Estimates, from a fitted model

# ML-estimated bulk modulus B [GPa]; ML-estimated thermal conductivity [W/(m K)]; ML-estimated volume per atom V₀ [Å³]; ML-estimated rigidity modulus [GPa]; ML-estimated melting point [kelvins]
Gd3V3Cu3Kr: 74, 5.6, 19.3, 31.0, 1130
Hf2Pt: 166, 13, 19.5, 58, 2323
K6Zn2O5 (P42/mnm): 41.3, 2.0, 19.5, 14.9, 1076
Bi5Se6: 43.4, 0.8, 29, 19.3, 947
Ba0.92Ni4Sb8.34Sn3.66: 79, 14, 24, 43.0, 1088
MnAsPd: 89, 7.5, 16.1, 23.0, 1078
AlCr5Se8: 70, 1.8, 21, 28.8, 1429
CsEuCo4P4: 59, 12, 18.0, 43.1, 1514
SrAs4CrFe3: 73, 2.5, 17.7, 42.9, 1426
ZnSi2: 80, 16, 18.1, 47.7, 983
Sc3Ga3Fe2: 98, 7.1, 16.9, 53, 1401
AlB4: 185, 110, 8.2, 132, 1749
Rh13C3: 270, 29, 12.4, 106, 1733
LuTe2: 61, 19, 28, 28.8, 1612
FeHS2: 39.6, 7.1, 17.1, 16.3, 899
orthorhombic CdNiF4 (Cmc2_1): 96, 2.6, 12.3, 35.0, 1271
hexagonal V4H4ClNO6 (P6/mmm): 82, 4.4, 10.4, 41.8, 1303
B4Sc: 197, 56, 9.2, 153, 2906
CdIBr: 18.6, 0.8, 32, 9.0, 772
CeP2: 79, 3.0, 21, 48.9, 1757
Ba2.31Ca0.69V2O8: 74, 1.8, 15.4, 36.4, 1852
Ba5Ta4Al2B6O27: 93, 1.9, 12.8, 49.1, 1718
Ba0.92Ni4Sb4.9Sn7.1: 84, 17, 23, 43.0, 1064
V1.9P0.1O5: 76, 3.5, 12.8, 39.2, 1037